Machine-learning estimates for materials that may not exist

ML-r2SCAN+rVV10 with HSE06 band edges gives Cm B4C(010) on R-3m RbDyS2(11-20) (remark: 4f levels left out) a valence band offset ΔEv (positive if lower in RbDyS2) of 0.71 eV. ML-r2SCAN+rVV10 with HSE06 band edges predicts that Rb2TeCl6(100) with a SnO2(110) overlayer has a valence band offset ΔEv (positive if lower in Rb2TeCl6) of -1.38 eV. ML-r2SCAN+rVV10 with HSE06 band edges predicts that InGaSb2(100) [zincblende (110)] with a SrMg2As2(0001) overlayer has a valence band offset ΔEv (positive if lower in InGaSb2) of -0.63 eV. ML-r2SCAN+rVV10 with HSE06 band edges predicts that C2221 Y3TaO7(010) on Pna21 MgSiN2(010), fit 2 has a valence band offset ΔEv (positive if lower in MgSiN2) of -0.21 eV.